ML-r2SCAN+rVV10 gives AuYBaSe3 (Cc) a bulk modulus of 49.7 GPa.
ML-r2SCAN meta-GGA predicts that Ru4TaY3 (P4/mmm) has a bulk modulus of 148 GPa.
ML-r2SCAN meta-GGA gives Ru5Sc2Si3 (Immm) a bulk modulus of 201 GPa.
ML-r2SCAN meta-GGA gives MgSc2Th (Fm-3m) a bulk modulus of 51.2 GPa.
ML-r2SCAN meta-GGA predicts that BaRhZn2 (Cmcm) has a bulk modulus of 49.8 GPa.
ML-r2SCAN meta-GGA predicts that Ca2Ni3Pt (R-3m) has a bulk modulus of 111 GPa.
ML-r2SCAN meta-GGA predicts that Pr2GeSb2Au6 (Pmmn) has a bulk modulus of 92 GPa.
ML-r2SCAN meta-GGA predicts that SnMgTl2Te4 (I-42m) has a bulk modulus of 22.3 GPa.
ML-r2SCAN+rVV10 predicts that Sr3SiI2 (Fddd) has a bulk modulus of 24.0 GPa.
ML-r2SCAN+rVV10 predicts that MnTa8Te2Se8 (Imm2) has a bulk modulus of 76 GPa.
ML-r2SCAN meta-GGA predicts that FeCu3B2 (Pma2) has a bulk modulus of 194 GPa.
ML-r2SCAN meta-GGA gives Au15Zn9Hf2Pr (P-6) a bulk modulus of 129 GPa.
ML-r2SCAN meta-GGA predicts that Mn4HfLa4 (C2/m) has a bulk modulus of 36.4 GPa.
ML-r2SCAN meta-GGA predicts that Th2TaAs4Ir8Rh8 (P-3m1) has a bulk modulus of 242 GPa.
ML-r2SCAN+rVV10 predicts that Mn3Ca2BaSi3 (P4/nmm) has a bulk modulus of 47.5 GPa.
ML-r2SCAN meta-GGA gives Ti4Rh5In (P4/mmm) a bulk modulus of 189 GPa.
ML-GGA-PBEsol gives SnHfScC (P63mc) a bulk modulus of 124 GPa.
ML-r2SCAN meta-GGA predicts that Al3Be5Y3O14 (P1) has a bulk modulus of 179 GPa.
ML-r2SCAN meta-GGA predicts that Zr7B12 (Immm) has a bulk modulus of 229 GPa.
ML-r2SCAN meta-GGA predicts that La4SbTeS2 (Imma) has a bulk modulus of 66 GPa.
ML-r2SCAN+U gives WTiLiO4 (P4122) a bulk modulus of 126 GPa.
ML-r2SCAN meta-GGA predicts that Zr4Y3O12 (R3) has a bulk modulus of 179 GPa.
ML-r2SCAN+rVV10 predicts that HgIn4Te3 (P2/c) has a bulk modulus of 39.1 GPa.
ML-r2SCAN meta-GGA gives Mg7La3 (C2/m) a bulk modulus of 35.4 GPa.
ML-r2SCAN+rVV10 predicts that C8H24F6N7NiP (P-1) has a bulk modulus of 17.0 GPa.
ML-r2SCAN meta-GGA predicts that CoNi6 (Cmmm) has a bulk modulus of 221 GPa.
ML-r2SCAN meta-GGA gives Ni4Ir4ZrCa (P4/mmm) a bulk modulus of 186 GPa.
ML-r2SCAN meta-GGA gives Fe6Ga4Mn3Sm (F-43m) a bulk modulus of 105 GPa.
ML-r2SCAN meta-GGA gives GaTa3ScHf3Y4N12 (P4mm) a bulk modulus of 226 GPa.
ML-r2SCAN meta-GGA gives Sc2O5C (Cmcm) a bulk modulus of 153 GPa.
ML-r2SCAN+U+rVV10 gives Cs2Tl4Ag3Mo3Br6Cl12 (Fm-3m) a bulk modulus of 29.3 GPa.
ML-r2SCAN meta-GGA predicts that BeTm2O4 (Pnma) has a bulk modulus of 148 GPa.